Predictions of a model fitted to DFT for possibly hypothetical materials (not calculations).

ML-r2SCAN gives W3Al (Cmmm, no. 65) a second-order elastic constant C33 of 430 GPa.
ML-r2SCAN+rVV10 gives ZnAl4As4Se (Pmn2_1, no. 31) a vibrational contribution to the free energy at 200 K of 22 meV per atom.